README: all listed values are machine-learned estimates of what the stated method would give and should not be cited as calculations or measurements. Some random noise has been added.

If you need the impurity-modified work of separation for Ni(001) on rock salt-structured TiN(001) with Mn at 1/2 monolayer coverage between them (remark: this method has passed no lab check, and failed one on pairs that react), estimated r2SCAN+rVV10 gives 3.32 J m-2.
For Cu(111) on rutile-structured RuO2(100) with O impurities at 3.6e14 cm⁻² between them (remark: not checked against measurements), the estimated r²SCAN relaxed work of separation (cost per unit area of detaching the film, with the impurity on the more favourable face) is 1.7 J m-2.
The estimated r2SCAN+rVV10 result for the impurity-modified work of separation of the Al(111)/wurtzite-structured AlN(10-10) stack with S at 4.9 atoms per nm² between the layers (remark: this method failed its lab check) is about 1.6 J m-2.
The value we adopt for the estimated r2SCAN+rVV10 film-substrate work of separation (including relaxation, with the impurity remaining on the surface where it is more stable) of a film of Au(001) on Hf-terminated orthorhombic perovskite-structured SrHfO3(101) with H at an areal density of 7.5 nm^-2 at the interface (remark: this method failed a lab check: a work of adhesion's change between two substrates) is 0.90 J m-2.
